Surrogate-model predictions

wurtzite GaN, nearest-neighbor pair of a C_i interstitial and a Mg_Ga substitution
functional: ML-HSE06
binding energy at E_F = the conduction band's bottom: 0.28 eV

SiGe, ordered as zinc blende (the real alloy is random), Al_Si-Zn_Si pair
functional: ML-estimated HSE06
binding energy for E_F pinned at mid-gap: -0.4 eV

monoclinic ZrO2, S replacing an O atom next to an Y atom occupying a Zr site
functional: surrogate HSE06
stabilization energy of the pair in S_O(+6) + Y_Zr(-1) → S_O–Y_Zr(+5): 1.42 eV

4H-SiC in P63mc, nearest-neighbor pair of a V_Si vacancy and substitutional Sn on the Si sublattice
functional: estimated HSE06
remark: shallow levels aren't counted
energy of the +1/0 transition above the valence band top: 0.04 eV

bulk 2H-WSe2, Ge on W's site next to Ge on W's site
functional: surrogate HSE06
binding energy (positive if they attract) (Fermi level at the valence band's top): -0.05 eV

HfZrO4 in Pc, Na on Hf's site next to a vacancy of Hf, an ordered alloy
functional: surrogate HSE06
binding energy (positive if they attract) (Na_Hf(0) + v_Hf(0) → Na_Hf–v_Hf(0)): 1.46 eV

monoclinic HfO2, Fe on the Hf sublattice as a nearest neighbour of the O_i defect
functional: ML-predicted HSE06
binding energy for Fe_Hf(-1) + O_i(-2) → Fe_Hf–O_i(-3): -0.11 eV

monoclinic Ga2O3, tellurium atom occupying an oxygen site beside chlorine at an oxygen site
functional: surrogate HSE06
remark: shallow levels aren't counted
location of ε(+3/+1) above the valence band edge: 1.37 eV

rutile GeO2 in P42/mnm, Ni at a site normally held by Ge next to the Mn_Ge substitutional defect
functional: ML-estimated HSE06
binding energy of the 0 complex: 0.77 eV

Al2O3 in R-3c, sulfur migration by the interstitial mechanism, corundum, charge 0
functional: surrogate r2SCAN
migration barrier: 1.5 eV

diamond cubic Si, Au_Si-Pt_Si pair
functional: ML-estimated HSE06
remark: shallow levels aren't counted
+1/0 level below the conduction band minimum: 0.83 eV

YOF in R-3m, migration of interstitial Sn, rhombohedral, charge +4
functional: surrogate r2SCAN
long-range migration barrier: 2.73 eV

bixbyite In2O3, Hf on the In site paired with a Te_O substitution
functional: surrogate HSE06
binding energy (Fermi level at the host's own trapped hole's level): -1.6 eV

diamond (C), substitutional Si impurity adjacent to vanadium at an interstitial site
functional: ML-predicted HSE
remark: shallow levels aren't counted
(1+/0) defect level above the top of the valence band: 3.49 eV

zinc-blende GaAs in F-43m, complex of a Se atom occupying an As site and a C interstitial
functional: ML-estimated HSE06
pair binding energy for a Fermi level at the valence band's top: -0.02 eV

zinc-blende ZnTe, 1NN complex of substitutional P on the Te site with one Zr atom in place of a host Zn atom
functional: surrogate HSE06
pair binding energy at total charge -1: 0.27 eV

zinc-blende ZnS in F-43m, N on S's site next to N on S's site
functional: ML-HSE06
remark: shallow levels aren't counted
thermodynamic +1/0 level above the valence band: 0.28 eV

InGaZnO4 in P2/m, complex of a cadmium atom occupying a gallium site and zirconium replacing a gallium atom, an ordered alloy
functional: surrogate HSE06
E_B (neutral): 2.87 eV

MoS2, 0 state of Ru_int, bulk 2H
functional: surrogate r2SCAN
energy barrier for diffusion (excluding formation): 1.34 eV

HfSiO4, As_i [0], zircon-type
functional: surrogate r2SCAN
activation energy for migration: 0.61 eV

cubic yttrium(III) oxide in No. 206, interstitial Fe atom paired with an interstitial vanadium atom
functional: ML-estimated DFT-HSE06
remark: shallow levels aren't counted
trap level E_t − E_v (2+/1+): 3.45 eV

rhombohedral LaAlO3 in R-3c, Ni_La substitution beside an iron atom occupying a lanthanum site
functional: ML-estimated HSE06
remark: shallow levels aren't counted
position of the -2/-3 level above the VBM: 4.29 eV

ZnO, N_O bound to a nearest-neighbour O vacancy in the -1 charge state, wurtzite
functional: surrogate r2SCAN
long-range migration barrier: 2.63 eV

quartz (SiO2) in P3221, complex of the Li_i defect and Ge occupying one Si site at nearest-neighbour separation
functional: ML-HSE06
binding energy for all-neutral constituents: 1.8 eV